Crystal  Space group  System  Method  Phonon thermal conductivity for a grain size of 100 nm [W m-1 K-1]
CuAl2O4  I41/amd  at 300 K  ML-r2SCAN meta-GGA  5
Er3NiGaS7  P63  at 300 K  ML-r2SCAN meta-GGA  1.2
Ba5Na12Sr3MnTe15  P-1  at 300 K  ML-r²SCAN+rVV10  0.8
Ag2S5Sr2U  C2/m, monoclinic  at 300 K  ML-r2SCAN meta-GGA  0.8